Estimated by a model fitted to DFT

formula, symmetry, case, method, remark, result
monoclinic HfO2, P21/c, vacancy of Hf next to interstitial Fe, ML-predicted HSE06, shallow levels aren't counted, thermodynamic +1/0 level above the valence band 1.54 eV
3C-SiC, -, N on Si moving with a neighbouring V_Si in the +1 charge state, estimated r2SCAN, -, migration energy 6.7 eV